Rough figures, taken from calculations and perturbed at random.

For a system consisting of the F_O–Vac_O center in HfO₄Si (No. 141), the approximate hybrid DFT (HSE06) transition level above valence band (-1/-2) is 6.39 eV.
Going by approximate hybrid DFT (HSE06), the transition level above valence band (+1/-1) for Cu on Ga's site next to a vacancy of As in zinc-blende GaAs (F-43m) should be 1.27 eV.
Result for the C_O–Zr_In center in bixbyite In₂O₃ (No. 206) (remark: C_O–Zr_In(+7) may not be converged; the host may rearrange around C_O–Zr_In(+5); C_O–Zr_In(+5) may not be converged), approximate DFT (r2SCAN) level, transition level above valence band (+7/+5): about 0.52 eV.
For the transition level above valence band (+3/+2) for C on O's site next to N on O's site in monoclinic HfO2 (P21/c) (remark: a level of C_O–N_O may be missing), the approximate hybrid DFT (HSE06) value is about 2.55 eV.
For the Mg_Hf–Cuᵢ center in monoclinic HfO₂ (No. 14), approximate PBE0 gives the transition level above valence band (+1/0) as 2.1 eV.
Estimated transition level above valence band (+1/0) for C on O's site next to Mo on In's site in bixbyite In2O3 (Ia-3) (remark: a level of C_O–Mo_In may be missing; at or just beyond a band edge in HSE06) (approximate DFT (r2SCAN)): 2.2 eV.
Modelling the O_C–Sn_C center in C (No. 227) with approximate DFT (r2SCAN), one finds that the transition level above valence band (-1/-2) is about 3.86 eV.
Property: transition level above valence band (0/-1); system: Ca on Al's site next to Hf on Al's site in alpha-Al2O3 (R-3c); approximate DFT (r2SCAN) value: 5.75 eV.
The approximate PBE0 value of the transition level above valence band (0/-1) for F on O's site next to interstitial H in cubic Y2O3 (Ia-3) is about 5.9 eV.
In the approximate hybrid DFT (HSE06) description of the Al_Si–Hᵢ center in HfO₄Si (No. 141), the transition level above valence band (0/-2) is about 6.07 eV.
For the Bi_Ge–Bi_Ge center in diamond-cubic Ge, approximate hybrid DFT (HSE06) gives the transition level above valence band (+2/0) as 0.4 eV.
Q: What is the approximate DFT (r2SCAN) transition level above valence band (+5/+3) for the C_N–Li_Ga center in wurtzite GaN (remark: C_N–Li_Ga(+5) can rearrange into a lower defect; C_N–Li_Ga(+5) may not be converged; C_N–Li_Ga(+3) can rearrange into a lower defect; C_N–Li_Ga can rearrange into a lower defect)? A: about -0.2 eV.
Q: What is the approximate DFT (r2SCAN) transition level above valence band (+2/0) for the P_Si–P_Si center in zircon-type HfO₄Si? A: 4.28 eV.
For reference, the approximate hybrid DFT (HSE06) transition level above valence band (+2/0) for Sn on Ga's site next to Te on As's site in zinc-blende GaAs (F-43m) is 1.3 eV.
Within the approximate hybrid DFT (HSE06) approximation, the transition level above valence band (+2/+1) for the Zr_Al–Vac_Al center in 2H-AlN takes the value about 0.17 eV.
Here the transition level above valence band (-2/-4) for Si on Hf's site next to interstitial O in HfO2 (Pca21) (remark: some electrons of Si_Hf–O_i(-4) may be the host's own) is given by approximate DFT (r2SCAN) as 5.10 eV.
